Estimated by a model fitted to DFT

compound  functional  interfacial work of separation [J/m2]
P41212 SiO2(101) on R-3m MgAl2Se4(0001)  ML-predicted r²SCAN+rVV10  1.03
FeSi(100) covered by AgScO<sub>2</sub>(01-12)  ML-predicted r²SCAN+rVV10  1.94